Estimates, from a fitted model

compound | ML-estimated Young's modulus [GPa]
Al$_6$P = 104
VFe3 = 226
Nb$_2$CeC = 142
NdTaO$_3$ = 210
MnRh$_9$Ge$_4$ = 201
Ta0.97P0.03 (space group Im-3m) = 198
BC$_2$H$_{10}$Si = 12.0
Zr2N = 220
Mo$_{0.1}$Ta$_{0.9}$Si$_2$ = 366
Ta5TiNb4Co = 159
Sm$_{0.3}$Y$_{0.7}$ = 53
Al0.39V0.61 = 182
EuAg5TeP3 = 60
Sb$_3$O$_4$Br = 44.3
Pt$_2$CB$_2$ = 186
NbCr$_2$SbO$_8$ = 275